Neural-network predictions for known or invented materials (not simulated directly).

compound  symmetry  method  remark  result
SrY4Ge5O17  P21/m  ML-r²SCAN0  without LO-TO splitting  highest phonon wavenumber at q = 0 (without LO–TO splitting) 920 1/cm
a-Hf₀.₃₄Si₀.₂₄Nb₀.₂₂Ta₀.₂O₂.₂₁  -  ML-r²SCAN+rVV10  a learned potential made the glass  modulus of elasticity 88 GPa